Estimates for ideal, clean interfaces

| compound | functional | remark | W<sub>sep</sub> [J m-2] |
|---|---|---|---|
| Pm-3m MgPd(111) on Pnma Co2Si(100) | surrogate r2SCAN+rVV10 | - | 3.5 |
| Ni(001) on NiGe(210) (MnP structure) | surrogate r2SCAN+rVV10 | this method has passed no lab check, and failed one on pairs that react | 3.3 |
| MoSi2-type TaNi<sub>2</sub>(112)/orthorhombic Si<sub>2</sub>CN<sub>4</sub>(100) junction | surrogate r2SCAN+rVV10 | this method failed a lab check: work of separation | 2.6 |
| hexagonal Nb<sub>2</sub>AlC(10-10)/CrB-type NiB(010) junction | surrogate r2SCAN+rVV10 | - | 2.7 |
| β-Mo<sub>2</sub>N(001)/PbFCl-type CaHBr(001) junction | surrogate r2SCAN+rVV10 | this method failed a lab check: work of separation | 0.4 |
| tetragonal ZnGa<sub>2</sub>Te<sub>4</sub>(001)/cubic CoCr<sub>2</sub>O<sub>4</sub>(100) junction | surrogate r2SCAN+rVV10 | - | 1.4 |
| I41/a BaMoO4(112) on Pnma Ba3GeO(010) | surrogate r2SCAN+rVV10 | - | 0.9 |
| Pmmn RuB2(110) on Pnma SrIn2O4(001) | surrogate r2SCAN+rVV10 | this method failed a lab check: work of separation | 2.4 |